Machine-learning estimates, not calculations

* orthorhombic GeAsSe(001) with a cubic La(100) overlayer: estimated r2SCAN+rVV10 (remark: this method failed a lab check: work of separation) work of separation 2.6 J/m²
* P6/mmm SrPd5(0001) on R-3m Sr3V2O8(0001): estimated r2SCAN+rVV10 (remark: this method failed a lab check: work of separation) work of separation 1.3 J/m²
* cubic Fe$_3$O$_4$(110) with a hcp Lu(0001) overlayer: estimated r2SCAN+rVV10 work of separation 3.8 J/m²
* cubic Li$_2$Te(110) with a cubic LaMg$_2$(100) overlayer: estimated r2SCAN+rVV10 (remark: this method failed a lab check: work of separation) work of separation 0.7 J/m²
* TiAl(101)/Ta-terminated Ta$_2$N(0001): estimated r2SCAN+rVV10 (remark: this method has passed no lab check, and failed one on pairs that react) work of separation 4.8 J/m²
* hexagonal Hf$_2$S(0001) with a C15 NdMg$_2$(111) overlayer: estimated r2SCAN+rVV10 work of separation 2.6 J/m²
* cubic InSb(110) with a hexagonal WC(10$\bar{1}$0) overlayer: estimated r2SCAN+rVV10 (remark: this method failed a lab check: work of separation) work of separation 1.3 J/m²
* Pm-3m ThTe(111) on Fm-3m Pd(111): estimated r2SCAN+rVV10 work of separation 4.1 J/m²
* Pm-3m PaIr3(111) on P63/mmc WSe2(0001): estimated r2SCAN+rVV10 (remark: this method failed a lab check: work of separation) work of separation 1.2 J/m²
* tetragonal AlInAs$_2$(112) [zincblende (110)] with a cubic GaAs(110) overlayer: estimated r2SCAN+rVV10 work of separation 1.7 J/m²
* B2 YAg(110) with a tetragonal Mo$_5$Ge$_3$(110) overlayer: estimated r2SCAN+rVV10 work of separation 2.7 J/m²
* Pnma Cr3C(011) on P-3m1 Sc2C(01-11): estimated r2SCAN+rVV10 work of separation 3.8 J/m²
* P6222 TaGe2(0001) on Pm-3m ZrIr3(111): estimated r2SCAN+rVV10 work of separation 4.6 J/m²
* Pb(111)/Ti$_2$N(101): estimated r2SCAN+rVV10 (remark: this method has passed no lab check, and failed one on pairs that react) work of separation 2 J/m²
* tetragonal Fe$_2$B(001) with a MAX-phase Ti$_2$AlN(0001) overlayer: estimated r2SCAN+rVV10 work of separation 5.4 J/m²
* tetragonal YB$_4$(001) with a tetragonal Hf$_3$Si$_2$(100) overlayer: estimated r2SCAN+rVV10 work of separation 4.7 J/m²